Estimates for ideal, clean interfaces

AlTaO4 (010) [Pbcn] on PrBr3 (11-20) [P63/m] by ML-estimated r²SCAN+rVV10 => work of separation (WoS) 0.3 J/m²
P6/mmm NbAu2(10-11) on Fm-3m Ir(100) by ML-estimated r²SCAN+rVV10 => work of separation (WoS) 4.9 J/m²
Cs2PtCl6 (110) [Fm-3m] on ScTaO4 (110) [P2/c] by ML-estimated r²SCAN+rVV10 => work of separation (WoS) 0.3 J/m²
La(111) on LiAlO2(100) (γ-LiAlO2 structure) by ML-estimated r²SCAN+rVV10 (remark: this method failed a lab check: a work of adhesion's change between two substrates) => interfacial cleavage energy 0.5 J/m²
GeS (100) [Pnma] on BaTe2 (100) [I4/mcm] by ML-estimated r²SCAN+rVV10 => work of separation (WoS) 0.4 J/m²
AlTi4N3 (0001) [P63/mmc] on Rb2S3 (010) [Cmc21] by ML-estimated r²SCAN+rVV10 (remark: this method failed a lab check: work of separation) => work of separation (WoS) 3.5 J/m²
Sm2O2Se (01-11) [P-3m1] on La3TaO7 (100) [Cmcm] by ML-estimated r²SCAN+rVV10 => work of separation (WoS) 0.7 J/m²
I4/mmm SnF4(001) on R-3m RbLuS2(0001) by ML-estimated r²SCAN+rVV10 => work of separation (WoS) 0.4 J/m²
F-43m Li2AgSb(110) on F-43m NdPdBi(110) by ML-estimated r²SCAN+rVV10 => work of separation (WoS) 1.7 J/m²
Be (0001) in contact with molybdenum disilicide-structured MoSi2 (101) by ML-estimated r²SCAN+rVV10 (remark: this method has passed no lab check, and failed one on pairs that react) => interfacial cleavage energy 2.9 J/m²
MoSi2 (101) [I4/mmm] on TmIn3 (111) [Pm-3m] by ML-estimated r²SCAN+rVV10 => work of separation (WoS) 2.2 J/m²
Cr3C2 (001) [Pnma] on LaMg2 (100) [Fd-3m] by ML-estimated r²SCAN+rVV10 => work of separation (WoS) 2.7 J/m²